Estimates for ideal, clean interfaces

MAX-phase Ti2GaN(10-11) with a cubic V3Si(110) overlayer; estimated r2SCAN+rVV10; work of separation (WoS): 3.6 J/m²
wurtz-stannite Cu2CdSiS4(010) with a rhombohedral Bi3Se4(0001) overlayer; estimated r2SCAN+rVV10 (remark: this method failed a lab check: work of separation); work of separation (WoS): 0.27 J/m²
cubic NdSe(100) with a B2 HoRh(111) overlayer; estimated r2SCAN+rVV10; work of separation (WoS): 2.11 J/m²
La(111) on AlF3(10−10) (rhombohedral trifluoride structure); estimated r2SCAN+rVV10 (remark: this method failed a lab check: a work of adhesion's change between two substrates); interfacial cleavage energy: 1.45 J/m²
trigonal Ta2C(0001) with a CsCl-type PrCd(111) overlayer; estimated r2SCAN+rVV10; work of separation (WoS): 2.96 J/m²
orthorhombic Rb2PtS2(011) with a rutile RuO2(100) overlayer; estimated r2SCAN+rVV10 (remark: this method failed a lab check: work of separation); work of separation (WoS): 0.66 J/m²
rhombohedral KErTe2(10-14) with a cubic TmAu(111) overlayer; estimated r2SCAN+rVV10 (remark: this method failed a lab check: work of separation); work of separation (WoS): 1.28 J/m²
monoclinic As2S3(010) with a Td-TaIrTe4(001) overlayer; estimated r2SCAN+rVV10 (remark: this method failed a lab check: work of separation); work of separation (WoS): 0.25 J/m²
delafossite PtCoO2(0001) with a fcc Rh(110) overlayer; estimated r2SCAN+rVV10; work of separation (WoS): 5.35 J/m²
orthorhombic RuSb2(010) with a CsCl-type TlCl(110) overlayer; estimated r2SCAN+rVV10; work of separation (WoS): 0.58 J/m²
tetragonal CuAl2(110) with a L12 CuAu3(111) overlayer; estimated r2SCAN+rVV10; work of separation (WoS): 2.71 J/m²
orthorhombic Hf3AlN(010) with a trigonal Ti3O(0001) overlayer; estimated r2SCAN+rVV10; work of separation (WoS): 4.03 J/m²